Estimates, from a fitted model

For each compound: ML-estimated bulk modulus [gigapascals]; ML-estimated melting temperature T_m [K]
MgSiSb2: 51 955
Co0.7Ir0.3 intermetallic: 239 1771
Gd2SnO5 (gadolinium tin oxide) [Pbam, #55]: 145 2291
Ti0.9N0.1 (titanium nitride): 127 1788
NbAlNi2Sn2 intermetallic: 126 1415
Y2Mn4O9 (yttrium manganese oxide) [Pbam, #55]: 150 1881
Pt0.23Mg0.77O: 162 2239
Nb3Ru5C2: 296 2186
ZnN2 (zinc nitride): 80 1004
Os2Se2O7: 78 1033
MnGe6H5Se: 31.9 649
FeCuReRu intermetallic: 243 1666
Cr2SnSe4: 57 1261
SbS2 [C2/m, #12]: 30.5 819
Ge3Pt2: 147 1153
LiCoC4O4: 34.8 852
MoSe8: 17.1 624
ZrSb0.1Mo1.9O8: 58 1494
P4H10BrNO9: 17.0 469
La2EuGaPd5 intermetallic: 88 1312
ZrVSi0.6Sn0.4: 132 2002
MgIr2O4 (magnesium iridium oxide): 193 2063
CoSBr: 26.0 921
KPdF3 (potassium palladium fluoride): 67 1122